crystal  space group  case  method  remark  result
amorphous Ta42Te39Se19  -  -  ML-r2SCAN+rVV10  a learned potential made the glass  elastic modulus 47.0 GPa
Sn2Al2Rb  I4/mmm, #139  (110) surface plane  ML-r2SCAN+rVV10  -  workfunction 3.52 eV